According to ML-r²SCAN+U, LiCo(AsO4)Br (P-1) has an electron effective mass m* of 10.1 m₀.